Values estimated by a neural network for known or invented materials.

ML-r2SCAN meta-GGA run on Mn₆PtSb (space group P6̄m2, No. 187) finished: abs((N_↑ − N_↓)/(N_↑ + N_↓)) at E_F = 5 %
ML-r2SCAN meta-GGA run on LiFe2Pt5Au5 (space group I4/mmm) finished: abs((N_↑ − N_↓)/(N_↑ + N_↓)) at E_F = 13 %
ML-r2SCAN meta-GGA run on BaMo₂O₅ (space group P2₁, No. 4) finished: abs((N_↑ − N_↓)/(N_↑ + N_↓)) at E_F = 1 %
ML-r2SCAN meta-GGA run on HfFeSn₄ (space group P4/nbm, No. 125) finished: abs((N_↑ − N_↓)/(N_↑ + N_↓)) at E_F = 0 %
ML-r2SCAN meta-GGA run on Mg9FePd2Au6 (space group P-31m) finished: abs((N_↑ − N_↓)/(N_↑ + N_↓)) at E_F = 1 %
ML-r2SCAN meta-GGA run on Tm3UPt12 (space group P4/mmm) (remark: 4f moments left out) finished: abs((N_↑ − N_↓)/(N_↑ + N_↓)) at E_F = 8 %
ML-r2SCAN meta-GGA run on Mn₃Pd₅Ge₂ (space group R3̄m, No. 166) finished: abs((N_↑ − N_↓)/(N_↑ + N_↓)) at E_F = 13 %
ML-r2SCAN meta-GGA run on La₂Rh₃IrSb₄ (space group P4̄m2, No. 115) finished: abs((N_↑ − N_↓)/(N_↑ + N_↓)) at E_F = 4 %